{"compound": "Hf3WC4", "space_group": "P21/m", "system": "(001) surface", "method": "ML-r²SCAN", "E_vac − E_F [eV]": 3.62}
{"compound": "GaAsSe3", "space_group": "Cmc21", "system": "(221) surface", "method": "an ML model of the study of adsorption in HSE06+D4 (starting from r²SCAN+rVV10's structures)", "HSE06+D4 adsorption energy of hydrogen [eV]": 0.48}
{"compound": "Er3Si5/AlP(110) interface", "method": "ML-r²SCAN", "interface energy per unit area [J/m^2]": 0.16}
{"compound": "ErZnGa", "space_group": "P63/mmc", "method": "ML-r²SCAN", "room-temperature resistivity [uOhm cm]": 24.2}
{"compound": "GaLiGe6", "space_group": "P-1, no. 2", "system": "(01-1)-oriented surface", "method": "ML-r²SCAN+rVV10", "specific surface energy [J/m^2]": 1.08}
{"compound": "AgPd2Nb", "space_group": "P4/mmm, no. 123", "method": "ML-r²SCAN", "mean linear CTE at 300 K [ppm/K]": 12.5}
{"compound": "RhPtAl2Sr2", "space_group": "Cm, no. 8", "method": "ML-r²SCAN", "estimated bandgap energy [eV]": 0.00}
{"compound": "KSb0.75Nb0.25O3–Ba0.5Sr0.5Zr0.25Hf0.75O3 heterointerface on KTaO3(001)", "method": "an ML model of a dielectric-dependent hybrid with spin–orbit coupling", "remark": "this method failed a lab check", "barrier height for electrons going from KNb0.25Sb0.75O3 to Ba0.5Sr0.5Zr0.25Hf0.75O3 [eV]": 3.12}
{"compound": "ThZr3Se8", "space_group": "R-3m", "method": "ML-r²SCAN and r²SCAN+rVV10", "high-frequency dielectric constant": 8.9}
{"compound": "Gd4Hf3O12", "space_group": "P-1", "system": "(121) surface", "method": "ML-r²SCAN", "ionization potential [eV]": 6.11}
{"compound": "MgCdS2", "space_group": "P-4m2", "method": "ML-r²SCAN", "effective mass of electrons [m_0]": 0.238}
{"compound": "rubidium iodide", "space_group": "Cmcm, no. 63", "system": "(101)-oriented surface, from the bulk band edges", "method": "ML-r²SCAN+rVV10", "ionization potential [eV]": 5.71}
{"compound": "LaRh2/AlSb(110) interface", "method": "ML-r²SCAN", "interface energy per unit area [J/m^2]": -0.15}
{"compound": "AlNaNi2Se4", "space_group": "I-4, no. 82", "system": "Al_Na + Na_Al antisite pair, charge: 0", "method": "ML-r²SCAN+rVV10", "antisite pair formation energy (nearby sites) [eV]": 1.23}
{"compound": "NiBi2SiS6", "space_group": "P-1, no. 2", "method": "ML-r²SCAN+rVV10", "remark": "without LO-TO splitting", "highest-frequency Γ mode without LO–TO splitting [cm-1]": 526}
{"compound": "Mg4OF6", "space_group": "P4_2/nmc, no. 137", "method": "ML-r²SCAN", "high-frequency dielectric constant": 2.11}